These calculated values have been blurred a little, so none is exact

monoclinic HfO2 (P21/c), Nb on Hf's site next to interstitial H by approximate HSE06 hybrid DFT → binding energy of the complex (neutral defects, positive if bound) 2.07 eV